Output of a DFT surrogate for known or invented materials (not first-principles results)

We ran ML-r²SCAN+rVV10 shifted to the HSE06 gap on NaLi2LaBr6 [R3] and found that its lowest photon energy with direct absorption coefficient α_dir ≥ 10 μm⁻¹ is 5.8 eV.
We ran ML-r²SCAN+rVV10 on Cl8H2NbRb [P-1] and found that its energy of the next conduction band above the lowest one is 0.1 eV.